# Properties predicted by machine learning for materials that may not exist

AlMg$_{2}$O$_{3}$Br (P4/nmm) was studied in ML-r²SCAN+rVV10, where its hole effective mass m$_{h}$* equals 1.92 m0. SrCdTeS (P63mc) was studied in ML-r²SCAN+rVV10, where its hole effective mass m$_{h}$* equals 0.71 m0. Within ML-r²SCAN+rVV10, C$_{20}$H$_{26}$N$_{4}$O$_{6}$S$_{2}$ (P$\bar{1}$) is found to have a hole effective mass m$_{h}$* of 9.5 m0. TaMnLaSrO$_{6}$ (Pc) was studied in ML-r²SCAN+U, where its hole effective mass m$_{h}$* equals 9.9 m0. Within ML-r²SCAN+rVV10, C$_{16}$H$_{23}$NO$_{8}$ (Pna2$_{1}$) is found to have a hole effective mass m$_{h}$* of 13.7 m0. Within ML-r²SCAN, Gd$_{3}$Ba$_{6}$Ge$_{2}$I$_{3}$O$_{11}$ (P$\bar{1}$) is found to have a hole effective mass m$_{h}$* of 3.3 m0. Ca$_{2}$AtBr$_{3}$ (P4$_{3}$2$_{1}$2) was studied in ML-r²SCAN+rVV10, where its hole effective mass m$_{h}$* equals 1.82 m0. Within ML-r²SCAN+rVV10, Ag$_{2}$RbSbCl$_{6}$ (P$\bar{3}$) is found to have a hole effective mass m$_{h}$* of 4.5 m0. InSnTe$_{6}$Mo$_{3}$AuSe$_{4}$ (Ima2) was studied in ML-r²SCAN+rVV10, where its hole effective mass m$_{h}$* equals 1.62 m0. Within ML-r²SCAN+rVV10, SnSHI (P6$_{3}$mc) is found to have a hole effective mass m$_{h}$* of 1.00 m0. Within ML-r²SCAN+rVV10, C$_{14}$H$_{15}$N$_{3}$O$_{3}$ (P$\bar{1}$) is found to have a hole effective mass m$_{h}$* of 9.3 m0. Within ML-r²SCAN, LuNdF$_{6}$ (Pmc2$_{1}$) is found to have a hole effective mass m$_{h}$* of 7.9 m0. Cs2HgCd4SnSe8 (C2/c) was studied in ML-r²SCAN+rVV10, where its hole effective mass m$_{h}$* equals 1.41 m0. In$_{2}$Mg$_{2}$S$_{5}$ (P$\bar{3}$m1) was studied in ML-r²SCAN+rVV10, where its hole effective mass m$_{h}$* equals 2.26 m0. C$_{11}$H$_{14}$ClV$_{3}$O (P2$_{1}$) was studied in ML-r²SCAN+rVV10, where its hole effective mass m$_{h}$* equals 21.4 m0. Within ML-r²SCAN, SrSO3 (Pnma) is found to have a hole effective mass m$_{h}$* of 3.3 m0. TcNa$_{2}$H$_{6}$ (R$\bar{3}$) was studied in ML-r²SCAN+rVV10, where its hole effective mass m$_{h}$* equals 16.6 m0. NbHfLaO$_{6}$ (P$\bar{3}$1c) was studied in ML-r²SCAN, where its hole effective mass m$_{h}$* equals 2.46 m0. Within ML-HSE06 with spin-orbit coupling where it matters, averaged at 300 K, over all directions, GaAl2BN4 (P21) is found to have a direction-averaged hole mass from HSE06 of 1.32 m0. C$_{16}$H$_{28}$N$_{6}$O$_{16}$U$_{2}$ (P$\bar{1}$) was studied in ML-r²SCAN+rVV10, where its hole effective mass m$_{h}$* equals 12.3 m0. Within ML-r²SCAN, BiNaP$_{2}$Se$_{6}$ (P2$_{1}$) is found to have a hole effective mass m$_{h}$* of 1.80 m0. Ga$_{2}$MgSe$_{4}$ (Pbam) was studied in ML-r²SCAN+rVV10, where its hole effective mass m$_{h}$* equals 1.00 m0. Within ML-HSE06 with spin-orbit coupling where it matters, averaged at 300 K, over all directions, W$_{3}$Te$_{3}$Se$_{2}$S (Pnnm) (carriers: holes) is found to have a direction-averaged hole mass from HSE06 of 0.66 m0. Within ML-r²SCAN+rVV10, ScZr$_{3}$Rb$_{3}$GeS$_{6}$F$_{10}$ (P$\bar{1}$) is found to have a hole effective mass m$_{h}$* of 2.67 m0.